A fitted model's guesses for real and hypothetical materials (not first-principles results):

At the ML-HSE06 + SOC level, the Al0.4375Ga0.5625As0.25Sb0.75/Hg0.0625Mg0.9375Se interface on In0.75Al0.25As(001) (remark: this method failed a lab check) shows a valence band offset (Al0.4375Ga0.5625As0.25Sb0.75 relative to Hg0.0625Mg0.9375Se) of 2.02 eV.
According to ML-HSE06 + SOC, the In0.5Al0.5As0.5625P0.4375/In0.6875Al0.3125As0.75Sb0.25 interface on AlSb(001) (remark: this method failed a lab check) has a valence band offset (In0.5Al0.5As0.5625P0.4375 relative to In0.6875Al0.3125As0.75Sb0.25) of -0.25 eV.